Within ML-r2SCAN+rVV10, amorphous Al81Sr12Si7 oxynitride with 22% N (remark: a learned potential made the glass) is found to have a mass density (ρ) of 3.28 g/cm³.